Ti(10-10)/single-layer ZrS3 junction; ML-r²SCAN+rVV10 with HSE06 band edges (remark: this method failed a lab check); electron barrier height: -0.04 eV
Al(110)/single-layer WSSe (S side down) junction; ML-r²SCAN+rVV10 with HSE06 band edges (remark: this method failed a lab check); electron barrier height: 0.31 eV
monolayer GaTe on VN(100); ML-r²SCAN+rVV10 with HSE06 band edges (remark: this method failed a lab check); electron barrier height: 0.41 eV
TaN(100)/single-layer MoSi2N4 junction; ML-r²SCAN+rVV10 with HSE06 band edges (remark: this method failed a lab check); electron barrier height: -0.15 eV
PdBi2/single-layer PbI2 junction; ML-r²SCAN+rVV10 with HSE06 band edges (remark: this method failed a lab check); electron barrier height: -0.31 eV
Tl(10-10)/single-layer ZrSe3 junction; ML-r²SCAN+rVV10 with HSE06 band edges (remark: this method failed a lab check); electron barrier height: 0.38 eV
monolayer GaTe on Ir(100); ML-r²SCAN+rVV10 with HSE06 band edges (remark: this method failed a lab check); electron barrier height: 0.92 eV
Hf(0001)/single-layer HfS2 junction; ML-r²SCAN+rVV10 with HSE06 band edges (remark: this method failed a lab check); electron barrier height: 0.43 eV
monolayer PbI2 on Pd(110); ML-r²SCAN+rVV10 with HSE06 band edges (remark: this method failed a lab check); electron barrier height: 0.88 eV
Pd(100)/single-layer BiOBr junction; ML-r²SCAN+rVV10 with HSE06 band edges (remark: this method failed a lab check); electron barrier height: -0.23 eV
Al(111)/single-layer GaS junction; ML-r²SCAN+rVV10 with HSE06 band edges (remark: this method failed a lab check); electron barrier height: 0.62 eV
monolayer GeS on TiTe2; ML-r²SCAN+rVV10 with HSE06 band edges (remark: this method failed a lab check); electron barrier height: 1.79 eV
In(101)/single-layer α-In2Se3 (tetrahedral In down) junction; ML-r²SCAN+rVV10 with HSE06 band edges (remark: this method failed a lab check); electron barrier height: 0.15 eV
monolayer ZrSe2 on As(0001); ML-r²SCAN+rVV10 with HSE06 band edges (remark: this method failed a lab check); electron barrier height: 0.23 eV
monolayer Bi2Se3 on Ag(100); ML-r²SCAN+rVV10 with HSE06 band edges (remark: this method failed a lab check); electron barrier height: -0.89 eV
TiC(100)/single-layer GaSe junction; ML-r²SCAN+rVV10 with HSE06 band edges (remark: this method failed a lab check); electron barrier height: 1.04 eV
VSe2/single-layer PtTe2 junction; ML-r²SCAN+rVV10 with HSE06 band edges (remark: this method failed a lab check); electron barrier height: 0.83 eV
VN(100)/single-layer h-BN junction; ML-r²SCAN+rVV10 with HSE06 band edges (remark: this method failed a lab check); electron barrier height: 2.41 eV
monolayer antimonene on Pd(111); ML-r²SCAN+rVV10 with HSE06 band edges (remark: this method failed a lab check); electron barrier height: 1.01 eV
monolayer ZrS3 on IrO2(110); ML-r²SCAN+rVV10 with HSE06 band edges (remark: this method failed a lab check); electron barrier height: 0.75 eV
Pd(100)/single-layer GaS junction; ML-r²SCAN+rVV10 with HSE06 band edges (remark: this method failed a lab check); electron barrier height: 1.15 eV
monolayer GaSe on graphite; ML-r²SCAN+rVV10 with HSE06 band edges (remark: this method failed a lab check); electron barrier height: 1.20 eV
monolayer WSi2N4 on RuO2(110); ML-r²SCAN+rVV10 with HSE06 band edges (remark: this method failed a lab check); electron barrier height: 2.06 eV
monolayer PtSe2 on ZrSiTe; ML-r²SCAN+rVV10 with HSE06 band edges (remark: this method failed a lab check); electron barrier height: 0.95 eV
Pd(111)/single-layer PdSe2 junction; ML-r²SCAN+rVV10 with HSE06 band edges (remark: this method failed a lab check); electron barrier height: 1.03 eV
Pt(111)/single-layer MoSi2N4 junction; ML-r²SCAN+rVV10 with HSE06 band edges (remark: this method failed a lab check); electron barrier height: 1.39 eV
monolayer phosphorene on NbN(100); ML-r²SCAN+rVV10 with HSE06 band edges (remark: this method failed a lab check); electron barrier height: 0.16 eV
In(101)/single-layer HfSe2 junction; ML-r²SCAN+rVV10 with HSE06 band edges (remark: this method failed a lab check); electron barrier height: 0.18 eV
ZrSiSe/single-layer GaTe junction; ML-r²SCAN+rVV10 with HSE06 band edges (remark: this method failed a lab check); electron barrier height: 1.33 eV
VTe2/single-layer PtS2 junction; ML-r²SCAN+rVV10 with HSE06 band edges (remark: this method failed a lab check); electron barrier height: 0.74 eV
V(110)/single-layer GeSe junction; ML-r²SCAN+rVV10 with HSE06 band edges (remark: this method failed a lab check); electron barrier height: 1.02 eV
Cu(100)/single-layer SnS2 junction; ML-r²SCAN+rVV10 with HSE06 band edges (remark: this method failed a lab check); electron barrier height: 0.47 eV